Predictions of a model fitted to DFT for materials that may not exist

Task: estimate the ML-r2SCAN result for AsBa2Ge2Pd22SbTi4 (space group R-3m).
Answer: predicted band gap 0.0 eV

Task: estimate the ML-r2SCAN+rVV10 result for the (100) facet of C6H16Ag2Br4N2 (space group P21/c).
Answer: surface energy 0.2 J m⁻²

Q: What does ML-HSE06 give for a neutral selenium vacancy defect (Vac_Se) in AgBe2GaSe4 (space group I-42m) (at the Se-rich extreme)?
A: The E_f is 2.7 eV.

Q: What does ML-r2SCAN+rVV10 give for the interface between Ru(0001) and Nb-terminated Nb2AlC(0001) (211 MAX type) (remark: this method failed a lab check)?
A: The W_sep is 5.9 J m⁻².